Properties predicted by machine learning for known or invented materials (not calculations)

[ML-r2SCAN+rVV10 with HSE06 band edges] cubic NaI(100)/cubic Si(100): valence offset (film less substrate) = -2.20 eV
[ML-r2SCAN+rVV10 with HSE06 band edges] hexagonal GaS(0001)/orthorhombic Rb2PtS2(011), lattice match 2: valence offset (film less substrate) = -1.64 eV
[ML-r2SCAN+rVV10 with HSE06 band edges] cubic VFeSb(100)/cubic K2Pt(111): valence offset (film less substrate) = 0.99 eV
[ML-r2SCAN+rVV10 with HSE06 band edges] orthorhombic PtGeSe(010)/tetragonal CuGaSe2(110): valence offset (film less substrate) = -0.09 eV
[ML-r2SCAN+rVV10 with HSE06 band edges] tetragonal BiOCl(001)/cubic Cs2SnCl6(100): valence offset (film less substrate) = -1.52 eV
[ML-r2SCAN+rVV10 with HSE06 band edges] P42/mnm Bi2MgO6(110) on F-43m SiGe(110): valence offset (film less substrate) = -1.83 eV
[ML-r2SCAN+rVV10 with HSE06 band edges] I-42m NiSi3P4(102) on Im-3 IrP3(110): valence offset (film less substrate) = -0.69 eV
[ML-r2SCAN+rVV10 with HSE06 band edges] cubic Rb2PtCl6(110)/cubic ScN(100), lattice match 2: valence offset (film less substrate) = -2.26 eV
[ML-r2SCAN+rVV10 with HSE06 band edges] Pnma SnS(100) on C2/m Ga4GeO8(001): valence offset (film less substrate) = 3.87 eV
[ML-r2SCAN+rVV10 with HSE06 band edges] R-3c NaNO3(10-14) on Fm-3m RbBr(110): valence offset (film less substrate) = -1.11 eV
[ML-r2SCAN+rVV10 with HSE06 band edges] cubic SrCl2(111)/rhombohedral Ag3AsS3(11-20): valence offset (film less substrate) = -2.89 eV
[ML-r2SCAN+rVV10 with HSE06 band edges] orthorhombic Ca3SiO(100)/hexagonal WSe2(0001): valence offset (film less substrate) = 1.27 eV
[ML-r2SCAN+rVV10 with HSE06 band edges] cubic KBr(100)/tetragonal KAlF4(001): valence offset (film less substrate) = 2.39 eV
[ML-r2SCAN+rVV10 with HSE06 band edges] Fm-3m RbBr(100) on P-4m2 AlGaAs2(100) [zincblende (110)]: valence offset (film less substrate) = -2.38 eV
[ML-r2SCAN+rVV10 with HSE06 band edges] TiO2(100) (P4_2/mnm)/orthorhombic GeSe(001): valence offset (film less substrate) = -2.78 eV
[ML-r2SCAN+rVV10 with HSE06 band edges] tetragonal ZnP2(001)/orthorhombic BaTiO3(100): valence offset (film less substrate) = 2.22 eV